Approximate values from a learned model for materials that may not exist (not calculations)

Hf3Ir3GaGe2 (P-62m)
functional: ML-r²SCAN
formation energy: -0.9 eV per atom

MgTl3VSe2S3 (P-3)
functional: ML-r2SCAN+rVV10
formation energy: -0.8 eV per atom

NiMn2O8 (P-3)
functional: ML-r²SCAN
formation energy: -1.2 eV per atom

BaSr2Si3O9 (P21212)
functional: ML-HSE06
formation energy: -3.1 eV per atom